* Ti$_4$Ac$_2$O$_{11}$ (P2$_1$/m, monoclinic): ML-HSE06, on the structure from r2SCAN ε$_∞$ (HSE06) 4.6
* Na$_2$GeN$_2$ (P-3m1, trigonal): ML-r2SCAN meta-GGA high-frequency dielectric constant ε$_∞$ 4.5
* NbGeO3 (R3): ML-r2SCAN+U and HSE06 high-frequency dielectric constant ε$_∞$ 5.8
* AlI$_3$ (Pmmm, orthorhombic): ML-HSE06 hybrid DFT high-frequency dielectric constant ε$_∞$ 3.8
* Ac2ZnGa2O7 (Pnnm): ML-r2SCAN meta-GGA high-frequency dielectric constant ε$_∞$ 3.9
* GaAgLa$_2$S$_5$ (Pmm2, orthorhombic): ML-r2SCAN meta-GGA high-frequency dielectric constant ε$_∞$ 7.3
* ScH$_2$Cl (R-3m, rhombohedral): ML-HSE06 hybrid DFT high-frequency dielectric constant ε$_∞$ 6.8
* Co(CBr4)Br (C2/c): ML-r2SCAN+U and HSE06 high-frequency dielectric constant ε$_∞$ 3.6
* Sc$_5$KSe$_8$ (C2/m, monoclinic): ML-r2SCAN meta-GGA ε$_{elec}$ from r2SCAN 7.3
* NaGaSb4 (Pnma): ML-HSE06 hybrid DFT high-frequency dielectric constant ε$_∞$ 13
* Mg2HfSe4 (P4122): ML-HSE06 hybrid DFT high-frequency dielectric constant ε$_∞$ 6.1
* CaRb$_2$H$_4$ (C2/m, monoclinic): ML-r2SCAN meta-GGA high-frequency dielectric constant ε$_∞$ 2.8
* SnSr$_2$Na$_6$Sb$_4$ (P2$_1$, monoclinic): ML-r2SCAN and r2SCAN+rVV10 high-frequency dielectric constant ε$_∞$ 9
* K2Hf2Se5 (Cmc21): ML-r2SCAN meta-GGA high-frequency dielectric constant ε$_∞$ 6.3
* MnZn$_4$Te$_4$Ge (I-4, tetragonal): ML-r2SCAN+rVV10 and PBEsol+U high-frequency dielectric constant ε$_∞$ 10
* Y$_2$LaO$_6$ (P-1, triclinic): ML-HSE06 hybrid DFT high-frequency dielectric constant ε$_∞$ 3.7